LiY₄Mg₃ (#47) | ML-r2SCAN+rVV10 | bulk modulus 40.8 GPa
HfGa (#129) | ML-r2SCAN, quasi-harmonic to first order | mean linear thermal expansion at 300 K by r2SCAN 9.4 10⁻⁶/K